ML estimates for possibly hypothetical materials

We ran ML-DFT (r2SCAN) on Na4Zn3V3O12Cl (P-43n) and found that its clamped-ion permittivity ε∞ computed with the r2SCAN functional is 2.76.
When triclinic Ni2BAuF10 (P-1) is calculated with ML-r2SCAN+U and HSE06, the ion-clamped dielectric constant is 2.43.
We ran ML-DFT (r2SCAN) on Na2Cu2MgCdTe4 (Pm) and found that its clamped-ion permittivity ε∞ computed with the r2SCAN functional is 7.11.
We ran ML-DFT (r2SCAN) on monoclinic LiSrScWN4 (Pc) and found that its clamped-ion permittivity ε∞ computed with the r2SCAN functional is 5.41.
We ran ML-DFT (r2SCAN) on hexagonal GdHS (P-6m2) and found that its clamped-ion permittivity ε∞ computed with the r2SCAN functional is 7.38.
When GdZr6TaO16 (P1) is calculated with ML-DFT (r2SCAN), the clamped-ion permittivity ε∞ computed with the r2SCAN functional is 4.85.
When orthorhombic lutetium tellurate (Ibca) is calculated with ML-hybrid DFT (HSE06), the ion-clamped dielectric constant is 3.62.
When Ag2BeSnSe4 (I-4) is calculated with ML-DFT (r2SCAN), the ion-clamped dielectric constant is 8.2.